Note: every value here is a machine-learned estimate of the named method's result; none was calculated or measured. Some random noise has been added.

For N occupying one Si site at the buried interface of NbGe2-covered Si (110) (remark: an idealized interface), the segregation energy (best interface site versus semiconductor bulk, negative values favour pile-up) at the estimated r2SCAN level of theory is -2.7 eV.
[estimated r2SCAN] The segregation energy (dopant energy at the best interface site minus that inside the semiconductor) for the Pt/Si (001) interface with the N interstitial (remark: an idealized interface) is -2.0 eV.
Estimated r2SCAN | the YGe/Si (110) heterointerface hosting one N atom in an interstitial position (remark: an idealized interface) | interface segregation energy (referenced to the dopant inside the semiconductor, negative if the best interface site attracts it) | about -3.1 eV
Result for Cl at an interstitial site where V3Ge (relaxed from COD 1538974) meets Si (110) (remark: an idealized interface), estimated r2SCAN level, bulk-to-interface segregation energy: about -3.53 eV.
[estimated r2SCAN] The bulk-to-interface transfer energy (dopant energy at the best interface site minus that in the semiconductor) for the Mg-on-Si substitution at the buried interface of TaN-covered Si (111) (remark: an idealized interface) is -3.8 eV.
The segregation energy (best interface site versus semiconductor bulk, negative values favour pile-up) obtained with estimated r2SCAN for Be on a host lattice site at the buried interface of Zr3Ga2 (relaxed from COD 1522710)-covered Si (001) (remark: an idealized interface) is -2.4 eV.
